- PbSn3 in contact with amorphous Al2O3: ML-r²SCAN (remark: a learned potential made the glass; this method failed a lab check) effective work function (EWF) 4.3 eV
- orthorhombic Ba3La6Al10Zn4O31 (Cmcm): ML-HSE06 electronic dielectric constant 3.4
- junction between Ge and Sn0.0625Si0.9375, (110) orientation, at the in-plane lattice constant of AlAs0.25P0.75: ML-HSE06 with spin–orbit coupling (remark: this method failed a lab check) band offset CBM(second layer) − CBM(first layer) -0.3 eV
- amorphous La48Si36Ba16 oxynitride with 48% N: ML-r²SCAN (remark: a learned potential made the glass) static relative permittivity εr 20
- monoclinic Mn5Ga3 (C2/c): ML-r²SCAN B0 83 GPa
- monoclinic La8CoBi2 (C2/m): ML-r²SCAN E_f -0.4 eV/atom
- amorphous Si0.55In0.4Al0.05O1.775: ML-r2SCAN+rVV10 (remark: a learned potential made the glass) gravimetric density 4.1 g/cm3
- RaWO3F2 (Ama2): ML-HSE06 electronic dielectric constant 3.0
- junction between Ga0.1875In0.8125As and Al0.5625In0.4375Sb, (001) orientation, at the in-plane lattice constant of InP: ML-HSE06 with spin–orbit coupling (remark: this method failed a lab check) band offset VBM(first layer) − VBM(second layer) -0.7 eV
- amorphous Zr0.64Ta0.18La0.18O2: ML-r2SCAN+rVV10 (remark: a learned potential made the glass) ΔEf -3.6 eV/atom
- monoclinic Rb2Co(SO4)2·6H2O (P21/c): ML-r2SCAN+U predicted E_gap 4.0 eV
- Ba2InAlSe5 (Cmc21): ML-r2SCAN+rVV10 B0 39 GPa
- Cu3Hg (Fm-3m): ML-PBEsol with spin–orbit coupling electrical resistivity at 300 K 6 uOhm cm
- Ba4PdCu (P2/m): ML-r2SCAN+rVV10 shear modulus μ 6 GPa
- orthorhombic Y2NiIr (Amm2), neutral iridium vacancy defect, under iridium-rich conditions: ML-r²SCAN defect formation enthalpy ΔHf 1.8 eV
- orthorhombic V2MoSi6 (C222): ML-r²SCAN plasma frequency 2.1 eV
- amorphous Ta0.61Al0.22Hf0.17O2.195: ML-r2SCAN+rVV10 (remark: a learned potential made the glass) Young's modulus 105 GPa
- orthorhombic CoNi2Ge6 (Immm): ML-PBEsol electrical resistivity at 300 K 13 uOhm cm
- cubic calcia (Fm-3m), vacancy-mediated calcium self-diffusion, ion charge: 2, path: the easiest: ML-HSE06 on a learned potential's paths E_mig 2.0 eV
- cubic GaN(110)/tetragonal CuGaS2(110) stack, lattice match 2: ML-r2SCAN+rVV10 (remark: this method failed a lab check) interfacial work of separation 1.3 J/m^2
- amorphous Hf0.81Ti0.19O2: ML-r2SCAN with HSE06's shift (remark: a learned potential made the glass; this method failed a lab check) predicted Tauc gap 4.3 eV
- ZrRuPdGa (P4/mmm), (113) surface: ML-r²SCAN surface energy 1.8 J/m^2
- cubic KCl(100)/rock-salt TbAs(100) stack, lattice match 2: ML-r2SCAN+rVV10 (remark: this method failed a lab check) interfacial work of separation 0.4 J/m^2
- monoclinic Na17Fe5O16 (Cm), (121) face, from the bulk band edges: ML-HSE06 ionisation energy 4.1 eV
- CrB/H-terminated diamond(100) stack: ML-r2SCAN with HSE06 band edges (remark: this method failed a lab check) ΦBn 4.9 eV
- rhombohedral SrCd15Be8O24 (R-3): ML-r2SCAN+rVV10 (remark: without LO-TO splitting) maximum zone-center phonon frequency (no LO-TO splitting) 907 cm-1
- I-42d AgInS2(110) on P41212 SiO2(101), fit 2: ML-r2SCAN+rVV10 with HSE06 band edges band offset VBM(film) − VBM(substrate) 3.0 eV
- Os3Hf in contact with amorphous ZrO2: ML-r²SCAN (remark: a learned potential made the glass) unrelaxed interfacial separation energy per unit area 3.5 J/m^2
- amorphous Si96B4 oxide: ML-r²SCAN (remark: a learned potential made the glass) static relative permittivity εr 3.7
- V2CuRh (Cmmm): ML-r²SCAN plasma frequency 4.7 eV
- orthorhombic La2Zn3Sn (Fmmm): ML-r²SCAN plasma frequency 2.4 eV
- Nb12ReIr11Au3 (Pm): ML-r²SCAN B0 262 GPa